{"formula": "WIr3 on α-Ga2O3(0001)", "xc": "ML-r2SCAN with HSE06 band edges", "remark": "this method failed a lab check", "electron barrier [eV]": 1.19}
{"formula": "silicon barium oxynitride glass (Ba/(Si+Ba) = 0.06, N/(N+O) = 0.36)", "xc": "ML-r2SCAN+rVV10", "remark": "a learned potential made the glass", "density [g/cm³]": 2.81}
{"formula": "Zn(0001)/1L-BiOCl contact", "xc": "ML-r2SCAN+rVV10", "unrelaxed work of separation [J/m²]": 0.28}
{"formula": "ZnS", "sg": "F-43m", "case": "(110) surface", "xc": "ML-r2SCAN+rVV10", "ionization potential [eV]": 6.32}